Estimated by a model fitted to DFT

compound; method; remark; work of separation [J/m²]
orthorhombic Y₃Ge₄ (001)/TaN (101̄1) [P6̄m2]; surrogate r2SCAN+rVV10; -; 3.21
cubic CoSi (111)/cubic Ca (111); surrogate r2SCAN+rVV10; -; 2.63
cubic TiN (100)/Nowotny–Juza LiZnP (110); surrogate r2SCAN+rVV10; this method failed a lab check: work of separation; 0.94
D03 LaMg₃ (111)/hexagonal Ti₂AlC (0001); surrogate r2SCAN+rVV10; -; 2.59
cubic AlP (111)A/wurtz-stannite Cu₂MgSiSe₄ (010); surrogate r2SCAN+rVV10; -; 0.8
tetragonal In₂S₃ (001)/cubic PbTiO₃ (100); surrogate r2SCAN+rVV10; -; 0.93
Rh (001)/Sn-terminated Zr₂SnC (0001); surrogate r2SCAN+rVV10; this method has passed no lab check, and failed one on pairs that react; 4.05
cubic Li₂Te (110)/monoclinic HgCdO₂ (010); surrogate r2SCAN+rVV10; -; 1.06
MgCu2-type HfMo₂ (111)/orthorhombic AuSn₄ (010); surrogate r2SCAN+rVV10; -; 3.53
Pbcn W2C(010) on Cmcm YGe3(010); surrogate r2SCAN+rVV10; -; 3.39
α-GaGeTe (0001)/tetragonal SrWO₄ (101); surrogate r2SCAN+rVV10; -; 0.3
cubic TiRu (111)/TaN (101̄1) [P6̄m2]; surrogate r2SCAN+rVV10; -; 4.73
hexagonal YSi₂ (112̄0)/rhombohedral NiCl₂ (0001); surrogate r2SCAN+rVV10; this method failed a lab check: work of separation; 0.33
cubic NiAl (110)/tetragonal MoO₂ (101); surrogate r2SCAN+rVV10; -; 1.97
tetragonal YB₄ (100)/body-centered cubic Nb (111); surrogate r2SCAN+rVV10; -; 3.1
B2 PrHg (110)/orthorhombic BaSiN₂ (010); surrogate r2SCAN+rVV10; this method failed a lab check: work of separation; 0.64
orthorhombic Ca₃VN₃ (010)/rhombohedral ZnGeO₃ (0001); surrogate r2SCAN+rVV10; -; 2.03
Na (110)/ThO₂ (111); surrogate r2SCAN+rVV10; this method failed a lab check: a work of adhesion's change between two substrates; 0.37
orthorhombic Sc₂S₃ (001)/tetragonal Ba₃SiO₅ (112); surrogate r2SCAN+rVV10; -; 1.57
D0a Cu₃Al (001)/cubic Ca (111); surrogate r2SCAN+rVV10; -; 2.17
face-centered cubic Al (111)/hexagonal CdSe (0001)A; surrogate r2SCAN+rVV10; this method failed a lab check: work of separation; 0.78
tetragonal Mn₂Au (001)/scheelite ZrGeO₄ (112); surrogate r2SCAN+rVV10; this method failed a lab check: work of separation; 2.23
CsCl-type YAg (110)/cubic Laves phase YRh₂ (100); surrogate r2SCAN+rVV10; -; 3.2
hexagonal ZrB₂ (101̄1)/hexagonal NbSi₂ (0001); surrogate r2SCAN+rVV10; -; 3.52
tetragonal Sn (110)/tetragonal CuInSe₂ (103); surrogate r2SCAN+rVV10; this method failed a lab check: work of separation; 0.9
rhombohedral GeTe (112̄0)/rhombohedral CuGaO₂ (011̄2); surrogate r2SCAN+rVV10; -; 0.65
Pm-3m ZrIr3(111) on Im-3m V(111); surrogate r2SCAN+rVV10; -; 5.23
Pm-3m NbO(100) on I4/mcm CuAl2(211); surrogate r2SCAN+rVV10; -; 3.17
P-31m Ta2N(10-10) on P-3m1 Ta2C(10-10); surrogate r2SCAN+rVV10; -; 5.01
orthorhombic BaPdS₂ (110)/hexagonal Si₃N₄ (112̄0); surrogate r2SCAN+rVV10; -; 1.3
Pbcn FeAl3Si2(100) on Pnnm RuAs2(101); surrogate r2SCAN+rVV10; this method failed a lab check: work of separation; 2.36
Ag (111)/Si-terminated CoSi (111); surrogate r2SCAN+rVV10; this method has passed no lab check, and failed one on pairs that react; 2.37